{"formula": "CaTiO3 (100) (orthorhombic perovskite structure) covered by Pd (111)", "xc": "ML-r2SCAN+rVV10", "remark": "this method failed a lab check", "work of separation [J/m²]": 1.09}